Estimates, from a fitted model

Columns: ML-estimated band-gap energy [eV]; ML-estimated highest phonon frequency [cm⁻¹]; ML-estimated rigidity modulus [gigapascals]
CsNi | 1.52, 304, 4.97
AlFH₂O₂ | 8.59, 2728, 63
CuIn₀.₉₁Ga₀.₀₉Se₂ | 1.05, 228, 22.5
Bi₄GeIn₅S₁₂ | 1.48, 353, 18.4
H₂S₁₃Ti₆ [C2/m] | 0.67, 1103, 23.8
Cd2GaTe4 | 1.46, 194, 15.6
La15MoAu3O30 | 2.55, 689, 50
InS₅TbZn₂ | 2.61, 382, 28.4
Hf₀.₂₅Zr₀.₇₅S₂ | 1.69, 341, 25.4
CsHoO₁₂P₄ | 7.51, 1249, 27.1
AsCsGe | 0.88, 262, 14.2
Pb2SnSb0.99Bi0.01O6.5 | 3.02, 755, 53
Zn₀.₁Hg₀.₉In₂Te₄ | 1.01, 178, 15.1
IO₂PPb | 3.02, 876, 18.1
Mg0.64Zn0.36WO4 | 4.07, 926, 62
O₈Sr₂V₂Zn | 3.31, 922, 35.3
ScNb₀.₉₅Ta₀.₀₅O₄ | 4.75, 840, 72
ZnGaSbSe | 1.28, 241, 30.8
Zn₀.₃₂Mg₀.₆₈WO₄ [P2/c] | 4.07, 923, 62
Al₁.₉₂Ga₀.₀₈ZnSe₄ | 3.33, 379, 26.9
GaN0.8As0.2 | 1.93, 641, 90
Cl₂N₃ | 3.69, 1596, 4.00
Cs₃Bi₀.₂Sb₁.₈Br₉ | 2.47, 210, 7.2
NaSbSn | 0.38, 187, 13.8